Estimates for ideal, clean interfaces

Crystal	Theory	Remark	Work of separation [J m⁻²]
film of SiC (110) (F-43m) on CaCl2 (010) (Pnnm)	surrogate r²SCAN+rVV10	-	1.15
Fm-3m NdSe(100) on P6/mmm NbB2(10-11)	surrogate r²SCAN+rVV10	-	1.71
R-3m Ti8C5(0001) on Pm-3m NdHg(110)	surrogate r²SCAN+rVV10	-	2.93
film of YPt2 (111) (Fd-3m) on Ir (110) (Fm-3m)	surrogate r²SCAN+rVV10	-	4.76
P63/mmc Nb2GaC(0001) on F-43m AlAs(110)	surrogate r²SCAN+rVV10	this method failed a lab check: work of separation	2.91
F-43m AlAs(100) on P-3m1 Pr2O2S(01-11)	surrogate r²SCAN+rVV10	-	1.03
Pb (001) on an Al-terminated LiAlO2 (101) substrate	surrogate r²SCAN+rVV10	this method failed a lab check: a work of adhesion's change between two substrates	0.56
film of TaSi2 (10-10) (P6_422) on GeSe (100) (Pnma)	surrogate r²SCAN+rVV10	this method failed a lab check: work of separation	1.65
film of Ti3AlC (110) (Pm-3m) on ZnGa2O4 (110) (Fd-3m)	surrogate r²SCAN+rVV10	this method failed a lab check: work of separation	3.52
film of TaNi3 (001) (Pmmn) on Cu3Al (021) (Pmmn)	surrogate r²SCAN+rVV10	-	4.35
film of Ir (100) (Fm-3m) on AgAlSe2 (110) (I-42d)	surrogate r²SCAN+rVV10	this method failed a lab check: work of separation	2.73
film of Ag2BaSnSe4 (001) (I222) on Ba2ZnSb2 (010) (Ibam)	surrogate r²SCAN+rVV10	-	0.64
Pbcn MgTe2O5(001) on P42/nmc HfO2(100)	surrogate r²SCAN+rVV10	-	0.75
film of Co2MnSi (110) (Fm-3m) on NdScO3 (100) (Pnma)	surrogate r²SCAN+rVV10	this method failed a lab check: work of separation	1.74
film of InPO4 (010) (Cmcm) on TiO2 (101) (I4_1/amd)	surrogate r²SCAN+rVV10	-	0.72
I4/mmm TaNi2(110) on P63mc MgTe(10-10)	surrogate r²SCAN+rVV10	this method failed a lab check: work of separation	1.48
Pm-3m PrB6(111) on R-3m LiCoO2(0001)	surrogate r²SCAN+rVV10	this method failed a lab check: work of separation	0.89
film of TiAl (001) (P4/mmm) on ScTe (10-10) (P6_3/mmc)	surrogate r²SCAN+rVV10	-	1.54
film of TiTe2 (0001) (P-3m1) on Ag2ZnSiS4 (010) (Pc)	surrogate r²SCAN+rVV10	this method failed a lab check: work of separation	0.32
film of Nb (110) (Im-3m) on Ni (100) (Fm-3m)	surrogate r²SCAN+rVV10	-	4.83
P-3m1 ZrS2(0001) on P4/mmm Ca3BN3(110)	surrogate r²SCAN+rVV10	-	0.67
film of NiSi (111) (Pnma) on CoSn2 (101) (I4/mcm)	surrogate r²SCAN+rVV10	-	2.43
film of LaTe (100) (Fm-3m) on WB (001) (I4_1/amd)	surrogate r²SCAN+rVV10	-	2.1
P63/mcm Hf5Si3(10-11) on I4/mcm Ta2B(101)	surrogate r²SCAN+rVV10	-	4.49